Estimates for ideal, clean interfaces

Q: What does ML-r2SCAN+rVV10 give for I-4 Zr3Te(110) on R-3m TlSbTe2(01-12) (remark: this method failed a lab check: work of separation)?
A: The work of separation per unit area is 2.8 J m-2.

Task: estimate the ML-r2SCAN+rVV10 result for Im-3m Fe(100) on I4/mcm W5Si3(110).
Answer: work of separation per unit area 4.53 J m-2

Q: What does ML-r2SCAN+rVV10 give for Ag(111) [Fm-3m] on top of LaRu₂(110) [Fd-3m]?
A: The work of separation per unit area is 2.36 J m-2.

Task: estimate the ML-r2SCAN+rVV10 result for MoB(001) [I4₁/amd] on top of CoB(001) [Pnma].
Answer: work of separation per unit area 4.78 J m-2

Task: estimate the ML-r2SCAN+rVV10 result for Cr(100) [Im-3m] on top of Sc₂C(01-11) [P-3m1].
Answer: work of separation per unit area 2.39 J m-2

Task: estimate the ML-r2SCAN+rVV10 result for P63/mmc Ti3Al(0001) on Pm-3m NbIr3(111).
Answer: work of separation per unit area 5.8 J m-2

Task: estimate the ML-r2SCAN+rVV10 result for I4/mmm Cs2HgO2(101) on I41/a CaZnF4(112).
Answer: work of separation per unit area 0.44 J m-2

Q: What does ML-r2SCAN+rVV10 give for PdHg(111) [P4/mmm] on top of LaS(100) [Fm-3m]?
A: The work of separation per unit area is 2.05 J m-2.

Task: estimate the ML-r2SCAN+rVV10 result for the interface between Al(111) and B-terminated CuAl2-structured W₂B(001) (remark: this method has passed no lab check, and failed one on pairs that react).
Answer: interface separation energy 2.97 J m-2

Q: What does ML-r2SCAN+rVV10 give for Ta₃B₂(110) [P4/mbm] on top of AlP(110) [F-43m] (remark: this method failed a lab check: work of separation)?
A: The work of separation per unit area is 2.89 J m-2.

Task: estimate the ML-r2SCAN+rVV10 result for V₃B₂(100) [P4/mbm] on top of La₂O₂S(0001) [P-3m1] (remark: this method failed a lab check: work of separation).
Answer: work of separation per unit area 1.71 J m-2

Q: What does ML-r2SCAN+rVV10 give for I41md NbAs(101) on I-42d CuAlSe2(101) (remark: this method failed a lab check: work of separation)?
A: The work of separation per unit area is 1.69 J m-2.